Learned estimates of DFT results for real and hypothetical materials (not calculations):

MgAu2Ag6 (C2/m) | ML-r²SCAN | shear modulus 29.5 GPa
Ga (#194), Sb in dilute solid solution | ML-r²SCAN | heat of solution from its element 0.80 eV
UIn2 (P63/mmc) | ML-r²SCAN | estimated band gap 0.00 eV
K2Mg3Te4 (Pnna) | ML-r2SCAN+rVV10 (remark: without LO-TO splitting) | highest zone-center phonon 317 cm⁻¹
Al3Mn4Ge (#229), (110)-oriented surface | an ML model of the study of adsorption in HSE06+D4 (starting from r2SCAN's structures) | adsorption energy of S by HSE06+D4 -2.04 eV
OsO2/AlGaN2(000-1) | ML-r²SCAN | interface energy -2.26 J/m²
a-Y-W-Hf-O (cation ratio Y:W:Hf = 39:32:29) | ML-r²SCAN (remark: a learned potential made the glass) | static dielectric constant 16.1
CrAg2O4 (#227), neutral O vacancy defect (VO), μ_O at the O-rich limit | ML-HSE06 | formation energy 2.64 eV